TiOF (Pmmn) by ML-r2SCAN+U+rVV10 → heat capacity per unit mass at constant volume and 298 K 0.71 J/(g K)
Cu₃Ge₃Sb₂AsP₃ (I2₁2₁2₁) by ML-r2SCAN+rVV10 → heat capacity per unit mass at constant volume and 298 K 0.34 J/(g K)
ErNb₃(PO₄)₆ (R3) by ML-r2SCAN → heat capacity per unit mass at constant volume and 298 K 0.54 J/(g K)
Ba₂Mg(BO₃)₂ (C2/m) by ML-r2SCAN → heat capacity per unit mass at constant volume and 298 K 0.46 J/(g K)